Within ML-HSE06, potassium copper fluoride (P-1) is found to have an electronic polarisability of 4.78 Å³ per formula unit.